Calculated results with some random noise added

We ran approximate HSE06 on a vacant Ga site directly beside Mg on the Zn sublattice in InGaZnO4 [P2/m] (an ordered alloy) (remark: the host may rearrange around Mg_Zn–v_Ga(0); the host may rearrange around v_Ga(0); v_Ga can rearrange into a lower defect) and found that its complex binding energy for total charge 0 is 0.14 eV.
When As on the B sublattice as a nearest neighbour of an empty B lattice site in zinc-blende BAs is calculated with approximate HSE06, the neutral complex dissociation energy is 2.11 eV.
When a missing gallium atom beside hafnium in place of one gallium atom in beta-Ga2O3 is calculated with approximate HSE06 (remark: the host may rearrange around Hf_Ga–v_Ga(+1); Hf_Ga–v_Ga can rearrange into a lower defect), the thermodynamic charge transition level (+1/0) from the valence band is 0.54 eV.
When C replacing an O atom paired with substitutional Si on the Hf sublattice in HfO2 [Pca21] is calculated with approximate HSE06, the transition level for +1/-2 relative to the VBM is 3.98 eV.
We ran approximate r2SCAN on interstitial Cr atoms with charge +2 in α-quartz SiO2 (unpaired electrons: 4) and found that its migration barrier (along [0 0 1]) is 0.5 eV.
When N migration by the interstitial mechanism in GaSb [F-43m] (zinc-blende, charge 0, unpaired electrons: 1) is calculated with approximate HSE06 (remark: The search reached its limit of time before it had tried every likely hop, so a lower path is likelier than usual; The final single points moved r2SCAN's barrier by +0.23 eV, so it depends on the k-points, or on which electronic state a run finds), the migration barrier (in all three dimensions) is 0.59 eV.
We ran approximate HSE06 on the nearest-neighbour configuration of a single Ga vacancy and the Sn-on-In substitution in In0.5Ga0.5As, with In and Ga in alternate (001) planes (the real alloy is mostly random) (remark: Sn_In–v_Ga can rearrange into a lower defect; v_Ga can rearrange into a lower defect) and found that its neutral-state association energy is 1.56 eV.
We ran approximate HSE06 on In on Si's site next to interstitial F in Si-I and found that its complex binding energy with E_F at the conduction band's bottom is -0.12 eV.
When one Al atom in place of a host C atom as a nearest neighbour of N occupying one C site in cubic diamond (C) is calculated with approximate HSE06, the charge-conserving binding energy for Al_C(-1) + N_C(0) → Al_C–N_C(-1) is 2.13 eV.
When diffusing Sb interstitials in charge state +1 in zinc-blende GaAs is calculated with approximate r2SCAN, the migration enthalpy (in all three dimensions) is 0.9 eV.
We ran approximate HSE06 on Sc on the Mg sublattice as a nearest neighbour of a single Mg vacancy in rock-salt MgO and found that its binding energy for Sc_Mg(+1) + v_Mg(+1) → Sc_Mg–v_Mg(+2) is 0.26 eV.
We ran approximate HSE06 on the 1NN complex of substitutional La on the Zr site with a single Y atom replacing Zr in Hf0.5Zr0.5O2 in hafnia's polar orthorhombic form, with Hf and Zr in alternate (001) planes and found that its binding energy (positive if they attract) (La_Zr(0) + Y_Zr(0) → La_Zr–Y_Zr(0)) is 0.63 eV.
We ran approximate HSE06 on In substituting Zn and migrating via a Zn vacancy with charge -1 in ZnTe (zinc-blende) and found that its migration energy (in all three dimensions) is 1.58 eV.
When Ag on Zn's site next to a vacancy of Zn in zinc-blende ZnS is calculated with approximate HSE06 (remark: Ag_Zn–v_Zn can rearrange into a lower defect), the association energy for Ag_Zn(-1) + v_Zn(0) → Ag_Zn–v_Zn(-1) is 0.63 eV.
We ran approximate HSE06 on Ti on Hf's site next to interstitial H in HfSiO4 [I41/amd] and found that its binding energy (Fermi level at the conduction band's bottom) is -0.57 eV.
We ran approximate HSE06 on one F atom in an interstitial position directly beside one Sr atom in place of a host Zr atom in monoclinic ZrO2 [P21/c] (remark: Sr_Zr–F_i(0) can rearrange into a lower defect; the host may rearrange around Sr_Zr–F_i(0); Sr_Zr–F_i can rearrange into a lower defect; the host may rearrange around Sr_Zr(0); the host may rearrange around F_i(0); F_i can rearrange into a lower defect) and found that its charge-neutral pair binding energy is 1.3 eV.